All values below are estimates from a machine-learned model of what the named method would give, not calculations or measurements. Some random noise has been added.

The ML-HSE06 number for the binding energy for neutral defects (> 0 is attractive) of a pair made of arsenic-site fluorine and silver at an interstitial site in aluminum arsenide is about 1.8 eV.
[ML-r²SCAN+rVV10] The interfacial work of separation for the titanium nitride (001)/Ta-terminated Ta2AlC(0001) boundary decorated with 9.2 carbon atoms per square nanometre (remark: this method has passed no lab check, and failed one on pairs that react) is 1.9 J/m^2.
ML-HSE06 binding energy (positive if they attract) (between neutral defects) for P on Al's site next to Ta on Al's site in α-Al2O3 (R-3c): about 2.3 eV.
For the energy of segregation (dopant at the optimal interface site minus dopant in the semiconductor) for a single copper interstitial at the interface that silicon(001) forms with a-Y0.8Al0.2O1.5 (remark: an idealized interface; a learned potential made the glass), the ML-r2SCAN value is about -0.6 eV.
Using ML-HSE06, we find that the binding energy Eb (positive means attraction) for neutral defects for a defect pair of an interstitial Nb atom and an interstitial Fe atom (Nbᵢ–Feᵢ) in diamond-cubic germanium (Fd3̄m, No. 227) is 1.82 eV.
Within the ML-r2SCAN approximation, the dopant segregation energy (best interface site relative to the semiconductor interior, negative if the interface is preferred) for the Pd_i defect at the boundary between germanium(001) and a film of zinc (hcp) (remark: an idealized interface) takes the value -2.5 eV.
Property: complex binding energy (positive = bound) for neutral defects; system: Ru on a lattice site complexed with Y on a lattice site in Si-I; ML-HSE06 value: about 1.74 eV.
Entry for the first-neighbour pair formed by the Si_Mo substitutional defect and one beryllium atom in place of a host Te atom in single-layer molybdenum ditelluride: ML-HSE06 defect-pair binding energy (all species neutral, positive for attraction) = about 1.4 eV.
Evaluating the energy of segregation (dopant at the optimal interface site minus dopant in the semiconductor) for magnesium on a host lattice site at the interface between molybdenum and germanium(001) (remark: an idealized interface) with ML-r2SCAN gives -1.9 eV.
The short answer is that the ML-r2SCAN bulk-to-interface segregation energy for a single sulfur interstitial at the interface that germanium(110) forms with trimolybdenum silicide (A15) (remark: an idealized interface) is about -2.1 eV.
Here the neutral binding energy (referenced to the two isolated neutral defects, positive if pairing is favoured) for substitutional arsenic on the S site adjacent to one tungsten atom adsorbed on the sheet in single-layer tungsten disulfide is given by ML-HSE06 as about 1.4 eV.
Using ML-r2SCAN, we find that the work of adhesion (energy per area to part the interface into relaxed surfaces, leaving the impurity where the energy is lower) for potassium chloride (001) coated with gold(111), with titanium at an areal density of 2.6 nm^-2 at the boundary (remark: not checked against measurements) is about 0.2 J/m^2.
Method: ML-HSE06; property: association energy (neutral pair from neutral constituents, energy cost of separating the pair); structure: a complex of germanium at the gallium position and a ruthenium interstitial in GaSb; value: 0.4 eV.
Q: What is the ML-r2SCAN energy of segregation (dopant at the optimal interface site minus dopant in the semiconductor) for germanium on a host lattice site at the interface of silicon(111) with an overlayer of tungsten carbide (remark: an idealized interface)? A: about 0.16 eV.
Question: For the oxygen-oxygen pair (O_Si–O_i) in zinc-blende Si0.5Ge0.5 (an ordered alloy), what is the E_bind (positive if bound) for neutral defects in ML-HSE06? Answer: 1.67 eV.
